Estimates, from a fitted model

# ML-estimated melting temperature [kelvin]; ML-estimated bulk modulus [GPa]; ML-estimated formation enthalpy [eV/atom]; ML-estimated total thermal conductivity [W/(m K)]
Tl2PtCl4 = 650 15.2 -0.93 0.65
Zr2B = 2100 133 -0.56 27.6
Ca3Br3N = 1300 38.8 -1.99 1.90
F2 = 78 4.01 -0.22 2.33
Cs3Ge2SbTe2S3 = 870 16.3 -0.81 0.410
RbBaNa3Sb2 = 1000 21.3 -0.71 0.97
KPbF3 = 880 33.3 -2.57 1.10
Cs2GdBr5 = 970 14.4 -2.17 0.59
K2Sn(SbSe3)2 = 830 21.6 -0.65 0.65
F3Bi2S2 = 840 41.5 -1.49 1.00
Si2Cu = 1100 112 0.00 30.1
KP6 = 690 17.2 -0.21 3.08
K0.1Cs0.9Cl = 880 17.8 -2.29 0.65
MnV2Ag6Te4Se5 = 930 25.7 -0.34 0.61
Sr2ZnB2O6 (space group C2/m) = 1400 92 -2.89 2.21
Rb0.04Cs0.96Cl = 900 18.0 -2.30 0.77
CuH16I14N2O2F12 = 390 13.8 -0.83 0.85
Sn2Sb2O7 = 1300 95 -1.73 3.71
EuSiHgSe4 (space group Ama2) = 1100 37.4 -1.03 0.74
Cr3Si3Ge3Mo5Pt3 = 1600 203 -0.38 3.39
CeZr2 = 1400 55 -0.07 9.9
AlMo6S8 = 1600 90 -0.82 2.82
Mg2Rh3Se2 = 1400 108 -0.72 10.4
In2Mo3Se2 = 1300 57 -0.31 2.51